Neural-network predictions for possibly hypothetical materials (not simulated directly).

Q: What does ML-DFT (r2SCAN) give for the (0001) surface of Ba3Pd7B2 (space group R-3m)?
A: The isotropic surface stress f (tensile positive) is 1.9 N/m.

Q: What does ML-DFT (r2SCAN) give for Se<sub>3</sub>Y<sub>2</sub>(100) (space group Pnma, no. 62)?
A: The isotropic surface stress f (tensile positive) is 0.7 N/m.

Q: What does ML-DFT (r2SCAN) give for Ruddlesden–Popper O<sub>7</sub>Ru<sub>2</sub>Sr<sub>3</sub>(001) (space group I4/mmm, no. 139)?
A: The isotropic surface stress f (tensile positive) is 1.3 N/m.

Q: What does ML-r2SCAN+rVV10 give for Cd<sub>2</sub>S<sub>3</sub>Zn(010) (space group Imm2, no. 44)?
A: The isotropic surface stress f (tensile positive) is 0.1 N/m.

Task: estimate the ML-DFT (r2SCAN) result for Co<sub>2</sub>O<sub>3</sub>(001) (space group C2/m, no. 12).
Answer: isotropic surface stress f (tensile positive) 0.1 N/m

Task: estimate the ML-DFT (r2SCAN) result for Ba<sub>2</sub>Mo<sub>2</sub>N<sub>5</sub>(001) (space group C2/m, no. 12).
Answer: isotropic surface stress f (tensile positive) 0.4 N/m

Q: What does ML-DFT (r2SCAN) give for Al<sub>2</sub>Ge<sub>2</sub>O<sub>7</sub>(001) (space group C2/c, no. 15)?
A: The isotropic surface stress f (tensile positive) is -0.9 N/m.

Task: estimate the ML-DFT (r2SCAN) result for Ge<sub>3</sub>Y<sub>5</sub>(0001) (space group P6<sub>3</sub>/mcm, no. 193).
Answer: isotropic surface stress f (tensile positive) 0.3 N/m

Q: What does ML-DFT (r2SCAN) give for the (10-12) surface of Ca3Mg2Pt20O25 (space group P-6)?
A: The isotropic surface stress f (tensile positive) is 1.6 N/m.

Q: What does ML-DFT (r2SCAN) give for the (100) surface of Ti2Pd3 (space group P4/nmm)?
A: The isotropic surface stress f (tensile positive) is 1.7 N/m.

Task: estimate the ML-DFT (r2SCAN) result for GaPdSc(021) (space group Cmcm, no. 63).
Answer: isotropic surface stress f (tensile positive) 1.3 N/m

Task: estimate the ML-DFT (r2SCAN) result for AuCo<sub>2</sub>Se<sub>4</sub>(110) (space group Fd-3m, no. 227).
Answer: isotropic surface stress f (tensile positive) 0.1 N/m

Task: estimate the ML-DFT (r2SCAN) result for AsPt<sub>5</sub>Zn(001) (space group P4/mmm, no. 123).
Answer: isotropic surface stress f (tensile positive) 1.5 N/m

Q: What does ML-DFT (r2SCAN) give for O<sub>7</sub>Ti<sub>2</sub>W(20-3) (space group C2/m, no. 12)?
A: The isotropic surface stress f (tensile positive) is 2.2 N/m.

Task: estimate the ML-DFT (r2SCAN) result for Bi<sub>6</sub>BrO(10-11) (space group R-3, no. 148).
Answer: isotropic surface stress f (tensile positive) 0.2 N/m

Q: What does ML-r2SCAN+U give for the (201) face of ErSb3Fe4O12 (space group P-421m)?
A: The isotropic surface stress f (tensile positive) is 0.7 N/m.